Please note that all values here are machine-learned estimates of the indicated method's results, not actual calculations or measurements. Some random noise has been added.

At the estimated r2SCAN level, the relaxed work of separation (impurity left on the energetically preferred surface) for Cr(110) in contact with α-cristobalite-type SiO2(111) across an interface containing Al at a coverage of 0.61 ML (remark: not checked against measurements) is 1.7 J/m2.
In estimated HSE06, the pair stabilization energy (energy saved by combining two neutral defects into a neutral complex) associated with one Be atom in place of a host Zr atom next to substitutional Te on the O site in monoclinic ZrO2 is 3.4 eV.
System: an extra Cu atom between lattice sites paired with a single Hf atom replacing Ga at nearest-neighbour distance in InGaAs2; functional: estimated HSE06; binding energy (neutral pair relative to its separate neutral parts, positive if bound): 0.8 eV.
With exchange and correlation described by estimated HSE06, the binding energy (cost of moving the two defects far apart, all species neutral) for a defect pair in hafnon, HfSiO4 with a vacancy left by a missing Si atom next to the O_i defect is 4.28 eV.
Our estimated r2SCAN estimate of the separation energy per unit area (after relaxation, impurity kept on the side that minimizes the energy) for an overlayer of Au(111) on Ta2Si(112) (CuAl2 structure) with 4.6 atoms/nm² of C at the buried interface (remark: not checked against measurements) is 1.5 J/m².
If estimated HSE06 is used for Ta occupying one Be site and Cu at an interstitial site on neighbouring sites in wurtzite BeO (remark: all defects neutral), the resulting pairwise binding energy is -0.2 eV.
The estimated HSE06 data give the total vacancy-dopant binding energy for a vacancy with one Se and one S on neighbouring lattice sites in Ge (Fd-3m) (remark: all defects neutral) as 4.57 eV.
